# Machine-learning estimates for materials that may not exist (not calculations)

[an ML model of a dielectric-dependent hybrid+SOC] KNbO3/PbGeO3, coherently strained to (001)-oriented BiInO3 (remark: this method failed a lab check): VBO (KNbO3 − PbGeO3) = -0.48 eV
[an ML model of a dielectric-dependent hybrid+SOC] AgNbO3/LaY0.5Al0.5O3, coherently strained to (001)-oriented BaSnO3 (remark: this method failed a lab check): VBO (AgNbO3 − LaAl0.5Y0.5O3) = 0.79 eV
[an ML model of a dielectric-dependent hybrid+SOC] LaSc0.5Al0.5O3/KTaO3, coherently strained to (001)-oriented BiAl0.25Sc0.75O3 (remark: this method failed a lab check): VBO (LaAl0.5Sc0.5O3 − KTaO3) = 0.08 eV
[an ML model of a dielectric-dependent hybrid+SOC] Sr0.5Ca0.5Hf0.25Sn0.75O3/KNb0.5Ta0.5O3, coherently strained to (001)-oriented SrTiO3 (remark: this method failed a lab check): VBO (Sr0.5Ca0.5Hf0.25Sn0.75O3 − KTa0.5Nb0.5O3) = -0.47 eV
[an ML model of a dielectric-dependent hybrid+SOC] PbTiO3/KNbO3 on PrScO3(001) (remark: this method failed a lab check): VBO (PbTiO3 − KNbO3) = 0.88 eV
[an ML model of a dielectric-dependent hybrid+SOC] BiLu0.5Sc0.5O3/SrTi0.25Zr0.75O3, coherently strained to (001)-oriented SrTiO3 (remark: this method failed a lab check): VBO (BiSc0.5Lu0.5O3 − SrZr0.75Ti0.25O3) = 1.32 eV
[an ML model of a dielectric-dependent hybrid+SOC] β-AlGaO3/β-Al0.75In0.5Ga0.75O3 on β-Ga2O3(−201) (remark: this method failed a lab check): VBO (β-AlGaO3 − β-Al0.75In0.5Ga0.75O3) = -0.48 eV
[an ML model of a dielectric-dependent hybrid+SOC] BaZrO3/Sr0.5Ca0.5Zr0.75Ti0.25O3, coherently strained to (001)-oriented SrTiO3 (remark: this method failed a lab check): VBO (BaZrO3 − Sr0.5Ca0.5Zr0.75Ti0.25O3) = 0.04 eV
[an ML model of a dielectric-dependent hybrid+SOC] K0.5Na0.5Ta0.5Nb0.5O3/PbHfO3 on NaSbO3(001) (remark: this method failed a lab check): VBO (K0.5Na0.5Ta0.5Nb0.5O3 − PbHfO3) = -1.09 eV
[an ML model of a dielectric-dependent hybrid+SOC] CaSnO3/CaHfO3 on Ba0.5Pb0.5Hf0.25Sn0.75O3(001) (remark: this method failed a lab check): VBO (CaSnO3 − CaHfO3) = -0.27 eV
[an ML model of a dielectric-dependent hybrid+SOC] NaSbO3/Ba0.5Pb0.5SnO3 on Sr0.5Ca0.5TiO3(001) (remark: this method failed a lab check): VBO (NaSbO3 − Ba0.5Pb0.5SnO3) = -1.24 eV
[an ML model of a dielectric-dependent hybrid+SOC] Ca0.5Pb0.5HfO3/LaInO3 on KTaO3(001) (remark: this method failed a lab check): VBO (Ca0.5Pb0.5HfO3 − LaInO3) = 0.86 eV
[an ML model of a dielectric-dependent hybrid+SOC] KTaO3/NaSbO3, coherently strained to (001)-oriented SrTiO3 (remark: this method failed a lab check): VBO (KTaO3 − NaSbO3) = 0.53 eV
[an ML model of a dielectric-dependent hybrid+SOC] β-Ga1.25Al0.75O3/β-Al0.25In0.25Ga1.5O3, coherently strained to (010)-oriented β-Al0.25In0.5Ga1.25O3 (remark: this method failed a lab check): VBO (β-Al0.75Ga1.25O3 − β-Al0.25In0.25Ga1.5O3) = 0.03 eV
[an ML model of a dielectric-dependent hybrid+SOC] SrTiO3/Ca0.5Pb0.5Hf0.5Ti0.5O3, coherently strained to (001)-oriented NaNbO3 (remark: this method failed a lab check): VBO (SrTiO3 − Ca0.5Pb0.5Hf0.5Ti0.5O3) = -1.16 eV
[an ML model of a dielectric-dependent hybrid+SOC] SrSn0.5Hf0.5O3/PbHfO3, coherently strained to (001)-oriented K0.5Na0.5TaO3 (remark: this method failed a lab check): VBO (SrHf0.5Sn0.5O3 − PbHfO3) = -1.39 eV
[an ML model of a dielectric-dependent hybrid+SOC] β-Ga2O3/β-Ga1.5In0.5O3, coherently strained to (001)-oriented β-Ga2O3 (remark: this method failed a lab check): VBO (β-Ga2O3 − β-In0.5Ga1.5O3) = -0.12 eV
[an ML model of a dielectric-dependent hybrid+SOC] β-AlGaO3/β-Al1.5In0.5O3 on β-Al0.5Ga1.5O3(001) (remark: this method failed a lab check): VBO (β-AlGaO3 − β-Al1.5In0.5O3) = 0.07 eV
[an ML model of a dielectric-dependent hybrid+SOC] LaAl0.25In0.75O3/KTaO3 on K0.5Ag0.5Ta0.25Nb0.75O3(001) (remark: this method failed a lab check): VBO (LaAl0.25In0.75O3 − KTaO3) = 0.32 eV
[an ML model of a dielectric-dependent hybrid+SOC] β-Ga0.75Al1.25O3/β-Al0.25In0.5Ga1.25O3, coherently strained to (−201)-oriented β-Ga2O3 (remark: this method failed a lab check): VBO (β-Al1.25Ga0.75O3 − β-Al0.25In0.5Ga1.25O3) = -0.63 eV
[an ML model of a dielectric-dependent hybrid+SOC] β-Al0.75In0.5Ga0.75O3/β-Ga2O3, coherently strained to (−201)-oriented β-Al0.25In0.25Ga1.5O3 (remark: this method failed a lab check): VBO (β-Al0.75In0.5Ga0.75O3 − β-Ga2O3) = 0.23 eV
[an ML model of a dielectric-dependent hybrid+SOC] β-Ga1.5In0.5O3/β-Ga1.25Al0.75O3, coherently strained to (010)-oriented β-Ga2O3 (remark: this method failed a lab check): VBO (β-In0.5Ga1.5O3 − β-Al0.75Ga1.25O3) = 0.01 eV
[an ML model of a dielectric-dependent hybrid+SOC] KTaO3/Ba0.5Sr0.5Ti0.25Ge0.75O3, coherently strained to (001)-oriented SrTiO3 (remark: this method failed a lab check): VBO (KTaO3 − Ba0.5Sr0.5Ti0.25Ge0.75O3) = -0.46 eV
[an ML model of a dielectric-dependent hybrid+SOC] β-Al0.5In0.25Ga1.25O3/β-AlIn0.5Ga0.5O3 on β-Ga2O3(010) (remark: this method failed a lab check): VBO (β-Al0.5In0.25Ga1.25O3 − β-AlIn0.5Ga0.5O3) = 0.14 eV
[an ML model of a dielectric-dependent hybrid+SOC] NaTaO3/Sr0.5Ba0.5TiO3, coherently strained to (001)-oriented LSAT (remark: this method failed a lab check): VBO (NaTaO3 − Ba0.5Sr0.5TiO3) = -0.73 eV
[an ML model of a dielectric-dependent hybrid+SOC] β-Al0.25In0.5Ga1.25O3/β-Ga0.5Al1.5O3, coherently strained to (001)-oriented β-Al0.5Ga1.5O3 (remark: this method failed a lab check): VBO (β-Al0.25In0.5Ga1.25O3 − β-Al1.5Ga0.5O3) = 0.56 eV
[an ML model of a dielectric-dependent hybrid+SOC] NaNbO3/SrSn0.5Hf0.5O3, coherently strained to (001)-oriented SrTiO3 (remark: this method failed a lab check): VBO (NaNbO3 − SrHf0.5Sn0.5O3) = 0.54 eV
[an ML model of a dielectric-dependent hybrid+SOC] β-In0.5Al1.5O3/β-AlGaO3, coherently strained to (−201)-oriented β-Al0.75In0.5Ga0.75O3 (remark: this method failed a lab check): VBO (β-Al1.5In0.5O3 − β-AlGaO3) = 0.01 eV
[an ML model of a dielectric-dependent hybrid+SOC] InGaO3/LaInO3, coherently strained to (001)-oriented KNb0.5Sb0.5O3 (remark: this method failed a lab check): VBO (InGaO3 − LaInO3) = -0.14 eV
[an ML model of a dielectric-dependent hybrid+SOC] LaInO3/SrHf0.25Zr0.75O3, coherently strained to (001)-oriented PrScO3 (remark: this method failed a lab check): VBO (LaInO3 − SrZr0.75Hf0.25O3) = 0.76 eV
[an ML model of a dielectric-dependent hybrid+SOC] Pb0.5Ca0.5HfO3/BiSc0.75Al0.25O3, coherently strained to (001)-oriented AgNbO3 (remark: this method failed a lab check): VBO (Ca0.5Pb0.5HfO3 − BiAl0.25Sc0.75O3) = 0.21 eV
[an ML model of a dielectric-dependent hybrid+SOC] KTaO3/LaAlO3, coherently strained to (001)-oriented LaScO3 (remark: this method failed a lab check): VBO (KTaO3 − LaAlO3) = -0.09 eV